# Neural-network predictions for materials that may not exist (not simulated directly)

Sc₂IrCu₃Ga₄ [No. 189] / ML-r2SCAN meta-GGA / resistivity times mean free path 14.4 ×10⁻¹⁶ Ω m²
Y₃Ge₂ [No. 85] / ML-r2SCAN meta-GGA / resistivity times mean free path 40.2 ×10⁻¹⁶ Ω m²
TaPtY [P-62m] / ML-r2SCAN meta-GGA / resistivity times mean free path 19.5 ×10⁻¹⁶ Ω m²
FeSi3P5 [P63/mmc] / ML-r²SCAN+rVV10 / resistivity times mean free path 44.4 ×10⁻¹⁶ Ω m²